{"compound": "Lu2Ni2IrWO11", "space_group": "P21/m, No. 11", "method": "ML-r2SCAN+U", "energy separation to the next valence band of the same spin [eV]": 0.002}
{"compound": "Li2Fe8NiPdO16", "space_group": "Cmmm, No. 65", "method": "ML-r2SCAN meta-GGA", "energy separation to the next valence band of the same spin [eV]": 0.099}